| Formula | Space group | System | Theory | Remark | Result |
|---|---|---|---|---|---|
| non-crystalline As₃₈Ge₉S₃₅Se₆Si₁₂ | - | - | an ML model of a learned potential | - | density 3.17 g/cm³ |
| InVSe₃ | P2₁/m, No. 11 | - | ML-r2SCAN | - | mean electron mass 1.61 electron masses |
| BaBe3CdSe5 | I-4m2 | - | ML-DD-RSH-CAM with spin-orbit coupling | - | predicted band gap 3.10 eV |
| non-crystalline Ge₁₈Sb₃₀Te₅₂ | - | - | ML-r²SCAN with HSE06's shift | a learned potential made the glass; this method failed a lab check | predicted Tauc gap 0.51 eV |
| orthorhombic W₂C(111) deposited on β-Ba₂TiO₄(001) | - | - | ML-r²SCAN+rVV10 | this method failed a lab check | work of separation 1.78 J/m² |
| Sm₃Hf₉ThGa₆N₇ | Pca2₁, No. 29 | pair of Hf_Ga and Ga_Hf antisite defects, charge: 0 | ML-r2SCAN | - | energy to exchange two nearby atoms 3.37 eV |
| AlAs/GaP₀.₇₅Sb₀.₂₅ heterostructure (substrate: Ge(110)) | - | - | ML-HSE06+SOC | this method failed a lab check | electron barrier from the first layer into the second 0.24 eV |
| non-crystalline Co₄₀P₄₁Zr₁₉ | - | - | ML-r2SCAN | a learned potential made the glass | formation energy -0.70 eV/atom |
| MgNb2O6 | P42/mnm | (110) surface | ML-r2SCAN | - | ionization potential 7.67 eV |
| ZrMo₂O₇ (10-1) | P2₁/c, No. 14 | - | ML-r²SCAN+rVV10 | - | work function 5.25 eV |
| Nb₃Al₄Cu₉Ge₂ | P6₃/mmc, No. 194 | - | ML-r2SCAN | - | resistivity at 300 K 41.2 μΩ cm |
| Ba₃Rh₂As₃ | Cmcm, No. 63 | - | ML-r²SCAN+rVV10 | - | plasma frequency 2.28 eV |
| Er₂Th₂O₇ | Fd-3m, No. 227 | - | ML-r²SCAN+U | - | bulk modulus 171 GPa |
| non-crystalline Ta₀.₄₄Ca₀.₄₂Si₀.₁₄O₁.₈ | - | - | ML-r²SCAN+rVV10 | a learned potential made the glass | density 5.53 g/cm³ |
| Lu₂Sn₂O₃Se₂ | I-4m2, No. 119 | - | ML-r²SCAN+rVV10 | - | energy of formation -2.27 eV per atom |
| PtAuSb₄ | P2₁/c, No. 14 | - | ML-r2SCAN | - | plasma frequency 3.83 eV |